Predictions of a model fitted to DFT for possibly hypothetical materials:

With ML-DFT-r2SCAN, we obtain for a (110) slab of Sm2Ni2V (Cmmm, #65) a r²SCAN adsorption energy of OH of -2.35 eV.